Machine-learning estimates, not calculations

| compound | theory | remark | separation work [J/m²] |
|---|---|---|---|
| Pnnm FeSe2(101) on P63/mmc InGaO3(11-20) | ML-r2SCAN+rVV10 | - | 0.86 |
| Pm3̄m BaZrO₃(100)/Pnma CuSbS₂(001) | ML-r2SCAN+rVV10 | - | 0.72 |
| I4/mcm W₅Si₃(100)/P4/mbm Nb₃Si₂(100) | ML-r2SCAN+rVV10 | - | 3.65 |
| P6₃/mmc Ta₃AlC₂(0001)/I4₁/amd NbBO₄(100) | ML-r2SCAN+rVV10 | this method failed a lab check: work of separation | 2.63 |